# A fitted model's guesses

| formula | functional | remark | φ$_{Bn}$ [eV] |
|---|---|---|---|
| ML WSSe (Se side down) supported on Ag(111) | ML-r²SCAN+rVV10 with HSE06 band edges | this method failed a lab check | 0.70 |
| ML MoSSe (S side down) supported on Pb(100) | ML-r²SCAN+rVV10 with HSE06 band edges | this method failed a lab check | 0.27 |
| ML WSSe (S side down) supported on TiN(110) | ML-r²SCAN+rVV10 with HSE06 band edges | this method failed a lab check | 0.30 |
| monolayer PdSe2 on Ta2Se | ML-r²SCAN+rVV10 with HSE06 band edges | this method failed a lab check | 0.60 |
| ML SnSe$_{2}$ supported on HfN(100) | ML-r²SCAN+rVV10 with HSE06 band edges | this method failed a lab check | 0.00 |
| ML BiOCl supported on Bi(01-12) | ML-r²SCAN+rVV10 with HSE06 band edges | this method failed a lab check | -0.22 |
| monolayer MoTe2 on NbS2 | ML-r²SCAN+rVV10 with HSE06 band edges | this method failed a lab check | 1.41 |
| ML α-In$_{2}$Se$_{3}$ (octahedral In down) supported on Ir(111) | ML-r²SCAN+rVV10 with HSE06 band edges | this method failed a lab check | -0.28 |
| ML GaSe supported on Ag(111) | ML-r²SCAN+rVV10 with HSE06 band edges | this method failed a lab check | 0.59 |
| ML BiOCl supported on Au(100) | ML-r²SCAN+rVV10 with HSE06 band edges | this method failed a lab check | 0.00 |
| ML SnO supported on MoSi$_{2}$(110) | ML-r²SCAN+rVV10 with HSE06 band edges | this method failed a lab check | 1.62 |
| ML α-In$_{2}$Se$_{3}$ (octahedral In down) supported on PtTe | ML-r²SCAN+rVV10 with HSE06 band edges | this method failed a lab check | -0.22 |
| ML WSSe (S side down) supported on AuIn$_{2}$(111) | ML-r²SCAN+rVV10 with HSE06 band edges | this method failed a lab check | 0.42 |
| ML PtTe$_{2}$ supported on AuIn$_{2}$(111) | ML-r²SCAN+rVV10 with HSE06 band edges | this method failed a lab check | 0.70 |
| ML MoTe$_{2}$ supported on Pt(111) | ML-r²SCAN+rVV10 with HSE06 band edges | this method failed a lab check | 0.85 |
| ML WSSe (S side down) supported on NbSe$_{2}$ | ML-r²SCAN+rVV10 with HSE06 band edges | this method failed a lab check | 1.48 |